Predictions of a model fitted to DFT (not first-principles results).

Q: What does ML-r²SCAN+rVV10 give for Fm-3m TaC(100) on I-42d AgGaS2(101) (remark: this method failed a lab check)?
A: The separation work is 1.02 J m-2.

Task: estimate the ML-r²SCAN+rVV10 result for tetragonal BaO2(110) deposited on hexagonal Ca5P3O12F(11-20) (remark: this method failed a lab check).
Answer: separation work 0.75 J m-2

Q: What does ML-r²SCAN+rVV10 give for orthorhombic SrRuO3(010) deposited on trigonal CaMg2As2(10-11) (remark: this method failed a lab check)?
A: The separation work is 2.30 J m-2.

Q: What does ML-r²SCAN+rVV10 give for Fm-3m Ar(110) on Imma NiFe2O4(100) [spinel (110)] (remark: this method failed a lab check)?
A: The separation work is 0.19 J m-2.

Q: What does ML-r²SCAN+rVV10 give for I4/mmm Mn3Ga(001) on Pm-3m YZn(100), fit 3 (remark: this method failed a lab check)?
A: The separation work is 3.09 J m-2.

Task: estimate the ML-r²SCAN+rVV10 result for cubic CaS(100) deposited on cubic SrZrO3(100) (remark: this method failed a lab check).
Answer: separation work 1.51 J m-2

Task: estimate the ML-r²SCAN+rVV10 result for I4/mcm Ni2B(101) on Pmn21 Cu2MgSiSe4(110) (remark: this method failed a lab check).
Answer: separation work 1.61 J m-2

Task: estimate the ML-r²SCAN+rVV10 result for P4/nmm PrSF(001) on C2/m Al2O3(100) (remark: this method failed a lab check).
Answer: separation work 0.36 J m-2

Task: estimate the ML-r²SCAN+rVV10 result for tetragonal BaHCl(001) deposited on tetragonal TeO2(101) (remark: this method failed a lab check).
Answer: separation work 0.34 J m-2

Task: estimate the ML-r²SCAN+rVV10 result for rhombohedral MoS2(0001) deposited on tetragonal Ca4As2O(001), fit 2 (remark: this method failed a lab check).
Answer: separation work 0.49 J m-2

Task: estimate the ML-r²SCAN+rVV10 result for Cmcm Ta3N5(110) on Pm-3m FeCo(110) (remark: this method failed a lab check).
Answer: separation work 2.51 J m-2

Task: estimate the ML-r²SCAN+rVV10 result for Fm-3m LaBi(100) on P2/c ScTaO4(11-1) (remark: this method failed a lab check).
Answer: separation work 0.79 J m-2

Task: estimate the ML-r²SCAN+rVV10 result for cubic Gd2Sn2O7(110) deposited on cubic GaAs(110) (remark: this method failed a lab check).
Answer: separation work 0.77 J m-2

Task: estimate the ML-r²SCAN+rVV10 result for P63/mmc K3P(10-10) on Pm-3m TiRe(110), fit 3 (remark: this method failed a lab check).
Answer: separation work 1.28 J m-2

Q: What does ML-r²SCAN+rVV10 give for rhombohedral CuCrO2(1-102) deposited on tetragonal K2PdCl4(001) (remark: this method failed a lab check)?
A: The separation work is 0.34 J m-2.

Task: estimate the ML-r²SCAN+rVV10 result for tetragonal RuO2(100) deposited on orthorhombic Sr3SiO(100) (remark: this method failed a lab check).
Answer: separation work 2.26 J m-2